OK so Nd3B12Ru4 has an ML-estimated Debye characteristic temperature of 549 K.

Lab notebook, p. 12: La₁₁Mn₃N₁₈ (R3̄), ML-estimated unit-cell parameter a = 8.57 angstroms

Sample: Hf₄CuSi. Known ML-estimated bulk modulus: 125 GPa.

Slide 4: InPb₃BrO₄ at a glance
ML-estimated E_g: 2.99 electron volts